Estimated by a model fitted to DFT

| Crystal | Space group | System | Theory | Remark | Result |
|---|---|---|---|---|---|
| baddeleyite-type HfO2 | - | Y occupying one Hf site as a nearest neighbour of an extra Be atom between lattice sites | ML-estimated HSE06 | shallow levels aren't counted | transition level above valence band (+1/-1) 4.58 eV |
| α-SnO | P4/nmm | O vacancy and substitutional Be on the Sn site on neighbouring sites | estimated HSE06 | - | pair binding energy at total charge +1 0.82 eV |
| cubic BN | - | 1NN complex of substitutional Sb on the B site with La occupying one B site | estimated HSE06 | shallow levels aren't counted | transition level above valence band (+2/+1) 3.74 eV |
| hexagonal La2O3 | P-3m1 | interstitial K directly beside Si occupying one O site | surrogate HSE06 | - | binding energy with pair and constituents neutral 2.22 eV |
| 3C-SiC | - | Cl_C-V_Si pair | ML-HSE06 | shallow levels aren't counted | E_C − ε(+1/0) 0.62 eV |
| bixbyite In2O3 | Ia-3 | first-neighbour pair formed by Te at a site normally held by O and Cl substituting for O | ML-HSE06 | - | charge-neutral pair binding energy 0.19 eV |
| Al2O3 | C2/m | iron migration by the interstitial mechanism, θ-phase, charge +2 | surrogate r2SCAN | - | migration barrier 0.57 eV |
| diamond cubic Si | - | substitutional Sc on the Si site directly beside one Ag atom in place of a host Si atom | ML-estimated HSE06 | - | E_B (neutral) 1.7 eV |